Learned estimates of DFT results for possibly hypothetical materials (not calculations):

Ti₄NbOs (#12), (211̄) facet; ML-r2SCAN; vacuum work function 3.7 eV
BiCd2O2(PO4) (Cmc21), (010) surface, from the bulk band edges; ML-HSE06; IP 7.6 eV
Y₁₅In₅Ni₄Ag₆ (#164), (101̄4) facet; ML-r2SCAN; specific surface energy 1.2 J/m2
CoCu₇Ni₄O₁₂ (#225); ML-r2SCAN, quasi-harmonic to first order; r2SCAN-calculated average linear thermal expansivity at T = 300 K 8 10⁻⁶/K
Sn₂PSe₂ (#166); ML-r2SCAN+D4; modulus of elasticity in shear 19 GPa
MnRu₂Sr₃ (#42), (100) facet; ML-r2SCAN; vacuum work function 2.5 eV
Pt₆Ga₈Al (#148); ML-r2SCAN; predicted band gap Eg 0.0 eV
I4mm BaSrTi₂O₆(100) [perovskite (110)]/Fd3̄m Ge(100) stack, fit 2; ML-r2SCAN+rVV10 with HSE06 band edges; ΔEv (film relative to the substrate) -3.4 eV
Lu4TiSi2O12 (C2/m), temperature: 300; ML-r2SCAN; r2SCAN-BTE orientationally averaged lattice thermal conductivity at 300 K in the isotopically pure limit 7 W/(m K)
Mg₂₇Te₁₆O₇S₄ (#160); ML-HSE06; predicted band gap Eg 1.6 eV
amorphous Si72B22Ca6 oxynitride with 43% N; ML-r2SCAN+rVV10 (remark: a learned potential made the glass); mass per unit volume 2.5 g/cm³
La₁₁ScGa₂Si₈ (#5); ML-r2SCAN; modulus of elasticity in shear 34 GPa
Cu₅Au₂ (#12), (111) facet; ML-r2SCAN; vacuum work function 4.8 eV
β-Al₀.₇₅In₀.₅Ga₀.₇₅O₃/β-Al₀.₇₅In₀.₂₅GaO₃ heterojunction, pseudomorphic on β-Al₂O₃(010); an ML model of a dielectric-dependent hybrid with spin–orbit coupling (remark: this method failed a lab check); ΔEv (first layer relative to the second layer) 0.1 eV
Ba₇Hf₄O₁₅ (#139); ML-r2SCAN+rVV10; effective mass (holes) 3.2 m_0
Ca₄V₂O₉ (#14), (103̄) facet, from the bulk band edges; ML-r2SCAN; IP 6.4 eV
VTe₂/ML Sb₂Te₃ junction; ML-r2SCAN+rVV10; unrelaxed work of separation W_sep 0.3 J/m2
Ag₂Ir₃O₉ (#197); ML-r2SCAN; formation energy per atom -0.6 eV per atom
La₀.₅Bi₀.₅Sc₀.₇₅In₀.₂₅O₃/BaHf₀.₇₅Ti₀.₂₅O₃ heterojunction, pseudomorphic on PbSnO₃(001); an ML model of a dielectric-dependent hybrid with spin–orbit coupling (remark: this method failed a lab check); ΔEv (first layer relative to the second layer) 0.9 eV
Ti₂Pd₃ contact on β-Ga₂O₃(001); ML-r2SCAN; γ_int -1.3 J/m2
yttrium in nickel at 800 K; ML-r2SCAN; Gibbs energy of GB segregation -1.7 eV
MnCu3Sn2O9 (P321); ML-r2SCAN+U and HSE06; total (electronic + ionic) dielectric constant 15
Im3̄m Mo(110)/C2/m NbAs₂(101̄) interface; ML-r2SCAN+rVV10 (remark: this method failed a lab check); ideal work of separation 3.1 J/m2
glassy Si₀.₉₈Sr₀.₀₂O₀.₉₀₉N₀.₇₁₄; ML-r2SCAN+rVV10 (remark: a learned potential made the glass); Young's modulus of elasticity 144 GPa
BiSiS₃ (#148); ML-r2SCAN; modulus of elasticity in shear 11 GPa
La0.5Y0.5Al0.5In0.5O3/NaSbO3 on BiAlO3(001); an ML model of a dielectric-dependent hybrid with spin–orbit coupling (remark: this method failed a lab check); ΔEc (second layer relative to the first layer) -3.3 eV
Mg₂N₃P (#166); ML-r2SCAN; formation energy per atom -0.9 eV per atom
CaZrN₂ (#166); ML-r2SCAN (remark: without LO-TO splitting); maximum zone-center phonon frequency (no LO-TO splitting) 609 cm^-1
β-(Al₀.₆₂₅Ga₀.₃₇₅)₂O₃/β-Ga₂O₃ heterojunction, pseudomorphic on β-Al₀.₂₅Ga₁.₇₅O₃(010); an ML model of a dielectric-dependent hybrid with spin–orbit coupling (remark: this method failed a lab check); ΔEv (first layer relative to the second layer) -0.1 eV
Be₆Ga₂CoPd (#160); ML-r2SCAN; plasma frequency 4.3 eV
Ca₂N contact on Ga₂AsP(110); ML-r2SCAN; γ_int -0.3 J/m2
RbNbB₂O₆ (#33), F in an interstitial position; an ML model of the study of a defect (r2SCAN, against HSE06's band edges) (remark: further charges may be stable); defect formation energy for a midgap Fermi level, minimized over the allowed atomic chemical potentials 1.3 eV